Estimates, from a fitted model

compound | ML-estimated Debye temperature θ_D [K]
Mn$_{2.15}$Ir$_{4.7}$Pt$_{0.3}$B$_{2}$, 309
Y2BeRu9 (P6/mmm), 324
Hf$_{0.33}$Ta$_{0.67}$, 189
Ni4Sn2Sb10, 236
Mg(GaF$_{4}$)$_{2}$, 450
CsNb2Te6 (Fd-3m), 136
SbGa$_{5}$, 240
Pd5SiMg2 (I4/mcm), 293
Y$_{3}$In$_{5}$O$_{12}$, 458
SrGePd$_{3}$, 222
SrFe3Si2HO9 (P21/c), 490
Ca$_{2}$Re$_{2}$O$_{7}$, 475
Sn$_{0.2}$Te$_{0.3}$Pb$_{0.7}$Se$_{0.8}$ (Fm$\bar{3}$m), 167
CaAs$_{2}$, 288
Co$_{2}$Au, 291
SrGd$_{2}$MgS$_{5}$, 295
ZnAs$_{2}$Se$_{6}$N$_{6}$F$_{18}$ (P2$_{1}$/c), 176
KO8SmW2, 316
SMn2As2, 289
TaPt$_{3}$S$_{4}$, 206
CeCuAs$_{2}$ (P4/nmm), 269
SrCo$_{2}$Ga$_{9}$, 320
DyV4Ni8, 400
Ho2TmMn18Ge18, 465
Os$_{0.73}$Pt$_{0.27}$, 401
Gd$_{2}$Ni$_{3}$Ge$_{5}$ (Ibam), 317
In$_{0.637}$Ir$_{0.273}$Se$_{2}$, 184
NiB$_{4}$, 891
Mo4Ir5C6, 409
TiNbVSe, 378
RbMnI$_{3}$, 112
PdRh$_{2}$, 419